Surrogate-model predictions

| crystal | functional | remark | separation work [J m-2] |
|---|---|---|---|
| CaIn2P2(0001)/SrZnF4(112) interface | ML-predicted r2SCAN+rVV10 | - | 0.98 |
| TiSb2(101)/CaCN2(01-12) interface | ML-predicted r2SCAN+rVV10 | this method failed a lab check: work of separation | 0.86 |
| PtSn(10-10)/PtTe2(0001) interface | ML-predicted r2SCAN+rVV10 | - | 0.67 |
| P-4m2 CdZnTe2(001) [zincblende (100)] on Fm-3m MgO(100) | ML-predicted r2SCAN+rVV10 | - | 0.37 |
| NbSe2(0001)/Sm2O2Te(101) interface | ML-predicted r2SCAN+rVV10 | this method failed a lab check: work of separation | 0.79 |
| Sc5Si3(10-10)/Nb(110) interface | ML-predicted r2SCAN+rVV10 | - | 3.86 |
| CoSi(111)/β-W(111) interface | ML-predicted r2SCAN+rVV10 | - | 5.44 |
| SrRuO3(100)/Nb(110) interface | ML-predicted r2SCAN+rVV10 | - | 3.46 |